Approximate values: calculated results with some random noise added.

For iron interstitial migration in 3C-silicon carbide (#216, q=0, unpaired electrons: 2), we find the approximate r2SCAN meta-GGA 3D migration barrier to be about 3.0 eV.
The value we adopt for the approximate HSE06 hybrid DFT highest solute-jump saddle-point energy Esp of vacancy-assisted diffusion of substitutional silicon on gallium sites in gallium nitride (q=-2) is about 3.68 eV.
What does approximate HSE06+SOC give for the change in electron Schottky barrier height of the P-doped a-Ti0.62(Si,Ge)0.38/Si0.5Ge0.5 contact stack (sample 4, dopant substituted for Ge at site 6 of the amorphous film, local environment of 7 Ti and 2 Si)? about -0.1 eV.
At the approximate r²SCAN (VASP, on a learned potential's structure, coarse mesh) level, the E_seg per defect for a Σ11(113) grain boundary in Mo with C in hole 2 is about -2.3 eV.
The predicted Em in the (0 0 1) plane for H migration by the interstitial mechanism in WSe2 (P63/mmc, bulk 2H, charge +1), using approximate HSE06 hybrid DFT, is 1.07 eV.
When AlAs on (001) GaAs with Sb substitution for As at the interface (1.56×10¹⁴ per cm²) is treated with approximate r2SCAN meta-GGA, the energy of segregation to the interface from within GaAs is about 0.02 eV.
As for InSb(110) with a K2S(111) overlayer, the valence band offset (film relative to the substrate) with approximate r²SCAN+rVV10 with HSE06 band edges comes out at -0.05 eV.
With approximate r²SCAN+rVV10 with HSE06 band edges, the valence band offset (film relative to the substrate) for P63/mmc InGaO3(10-10) on P63/mmc YSF(0001) is about -1.26 eV.
Q: What is the approximate r²SCAN+rVV10 with HSE06 band edges hole injection barrier for monolayer PdS2 on CoSi2(111) (remark: the sheet didn't stay whole; this method failed a lab check: a barrier's change between two contacts, against spectra)? A: 1.29 eV.
This section concerns P21/c La2SiO5(010) on F-43m ZnTe(110), whose interface separation energy in approximate r²SCAN+rVV10 is 0.86 J/m2.
With the approximate r2SCAN meta-GGA functional, the E_seg per defect for the C-doped Cu Σ17(410) grain boundary (structure II, interstitial site 2) works out to -0.5 eV.
The complex binding energy (neutral pair from neutral constituents, positive if bound) that approximate HSE06 hybrid DFT assigns to a complex of germanium on the yttrium site and aluminum on the yttrium site in cubic yttrium oxide is 0.8 eV.
According to approximate r2SCAN meta-GGA, the 3D migration energy Em (upper bound) for chlorine interstitial migration in tetragonal tin monoxide (#129, q=+1) equals about 2.3 eV.
Property: 3D migration energy Em (upper bound); system: gallium interstitial migration in zircon-type ZrSiO4 (#141, q=+1); approximate r2SCAN meta-GGA value: 2.2 eV.
With the approximate r²SCAN with HSE06 band edges functional, the electron injection barrier for the Hf/H-terminated diamond(110) contact (remark: this method failed its lab check) works out to about 5.07 eV.
For the 3D migration barrier for Cu migration by the interstitial mechanism in Al2O3 (R-3c, corundum, charge +2, unpaired electrons: 1), the approximate HSE06 hybrid DFT value is about 1.85 eV.
The approximate HSE06 hybrid DFT prediction for the Em in the (0 0 1) plane of vacancy-assisted diffusion of substitutional selenium on silicon sites in 4H-silicon carbide (#186, q=+1, unpaired electrons: 1) is 6.42 eV.
